Every entry in this file is a machine-learned estimate of what the listed functional would return, not a calculated or measured result. Some random noise has been added.

In ML-predicted r2SCAN, the segregation energy (dopant energy at the best interface site minus that inside the semiconductor) associated with Cu (fcc) on Si(111) with interstitial scandium at the interface (remark: an idealized interface) is -0.7 eV.
For a system consisting of the vacancy-dopant cluster As3PV in diamond cubic silicon (#227), the ML-predicted HSE06 total binding energy (energy released on assembling the neutral cluster from isolated neutral defects) is 7.1 eV.
Within ML-predicted r2SCAN, the interface segregation energy (referenced to the dopant inside the semiconductor, negative if the best interface site attracts it) for interstitial iron at the interface between Ta2C (relaxed from COD 8101059) and Si(100) (remark: an idealized interface) comes to -2.85 eV.
As for the vacancy–Mg complex (V_O–Mg_Be) in bromellite (BeO), the binding energy (positive if they attract) (between neutral defects) with ML-predicted HSE06 comes out at about 0.5 eV.
Note on the defect in Si made by adding tantalum at an interstitial site to the N4V cluster: sequential binding energy (energy with which the preformed neutral cluster holds one further neutral interstitial) with ML-predicted HSE06 is 0.67 eV.
